Estimates, from a fitted model

# ML-estimated elastic stiffness constant C11 [GPa]; ML-estimated total thermal conductivity [W/(cm K)]; ML-estimated Debye characteristic temperature [K]; ML-estimated formation enthalpy [eV per atom]; ML-estimated atomic volume Ω [Å³]
Zr₃Si: 198 0.066 312 -0.63 20.3
Zr₀.₀₃Ta₀.₉₇P₀.₈₃: 341 0.120 408 -0.89 15.93
KP(HSe₂)₂: 27.5 0.0097 168 -0.42 23.7
KCaF₃: 111 0.0444 419 -3.74 16.75
Mn₂Si: 264 0.092 554 -0.33 11.91
Na₂PdF₆: 58 0.0205 304 -2.23 12.99
Nd(MnAl2)4: 218 0.112 477 -0.33 15.63
TlO: 81 0.0195 164 -0.78 17.60
Dy₇Mn₃Al₂Ga₁₂Co₄: 160 0.062 309 -0.56 17.76
Mo₃Sb₅.₉₆Te₁.₀₄: 181 0.0375 279 -0.16 22.5
SrFe(CO₃)₂ (No. 148): 174 0.0308 439 -2.04 11.62
CrLiRbSe₄: 30.4 0.0100 164 -0.86 27.7
Cu3NiNb2O9: 213 0.0229 414 -1.85 11.29
TbIr2B2C: 335 0.208 332 -0.59 12.47
K₀.₉Na₀.₁IO₃: 56 0.0080 233 -1.04 17.59
KCo₅O₈: 232 0.054 437 -1.35 10.76
EuTi₀.₉₆Nb₀.₀₄O₃: 321 0.0382 533 -3.45 12.00
Se₅O₄Cl₂₂: 12.7 0.0101 141 -0.39 26.4
NdP₂Os₂: 336 0.124 323 -0.84 16.57
P₀.₁₅Na₀.₈₅IO₃ (No. 198): 61 0.0091 259 -1.07 15.30
Al₂CuHg₂O₆: 202 0.0298 322 -1.86 12.51
Rb₂AgBiBr₆: 40.1 0.00366 139 -1.22 35.2
RbDyCl₄: 37.5 0.0098 169 -2.52 30.7
Ca₁₂Zn₁₇O₂₉: 169 0.054 439 -2.40 12.79
Pm4ZrV2O13: 198 0.0197 411 -3.40 13.66
Ca₂NdSbO₆: 234 0.0260 487 -2.99 13.56
CsTmGeO₄: 138 0.0197 312 -2.79 16.98
WPt₂: 501 0.366 351 -0.28 15.03
InAsO₄: 189 0.106 395 -1.69 12.81
Mg₀.₄Cd₀.₆Se₂ (No. 205): 85 0.0152 231 -0.65 23.8
GaRhIn₅: 112 0.373 200 -0.28 22.1
Si₂.₉₇Ge₀.₀₃N₄ (No. 173): 430 0.54 972 -1.23 10.47